Cu₂GeS₂Se₂Zn in Pmn2₁, Mn_Cu defect / ML-r2SCAN with HSE06 band edges (remark: further charges may be stable) / (+/0) donor level above the valence band: 1.38 eV
Mg₃Se₂Te in Cc, vanadium substituting for magnesium / ML-r2SCAN+rVV10 with HSE06 band edges (remark: further charges may be stable) / (+/0) donor level above the valence band: 1.52 eV
MgZn3S4 in P-43m, Al on Zn's site / ML-DD-RSH-CAM (remark: further charges may be stable) / (+/0) donor level above the valence band: 4.31 eV
zirconium dinitrate oxide in Pnma, Nᵢ defect / ML-hybrid DFT (HSE06) (remark: further charges may be stable) / (+/0) donor level above the valence band: 2.27 eV
Si3BP5 in Cm, C on P's site / ML-hybrid DFT (HSE06) (remark: further charges may be stable) / (+/0) donor level above the valence band: 0.01 eV
barium trisulfide in P-42₁m, P_S defect / ML-hybrid DFT (HSE06) (remark: further charges may be stable) / (+/0) donor level above the valence band: 0.48 eV
AlInSSeTe in I4₁md, Te_Al defect / ML-DD-RSH-CAM (remark: further charges may be stable) / (+/0) donor level above the valence band: 1.17 eV
BaAgScSe3 in P21/m, Zr on Sc's site / ML-r2SCAN+rVV10 with HSE06 band edges (remark: further charges may be stable) / (+/0) donor level above the valence band: 1.26 eV
orthorhombic magnesium tin nitride, O_N defect / ML-hybrid DFT (HSE06) (remark: further charges may be stable) / (+/0) donor level above the valence band: 2.31 eV
Fe₂Ge₃S₇Sn in C2/m, F_S defect / ML-hybrid DFT (HSE06) (remark: further charges may be stable) / (+/0) donor level above the valence band: 1.01 eV
antifluorite dipotassium telluride, F_Te defect / ML-r2SCAN+rVV10 with HSE06 band edges (remark: further charges may be stable) / (+/0) donor level above the valence band: 2.13 eV
HfTiO4 in P-1, V on Ti's site / ML-r2SCAN with HSE06 band edges (remark: further charges may be stable) / (+/0) donor level above the valence band: 2.63 eV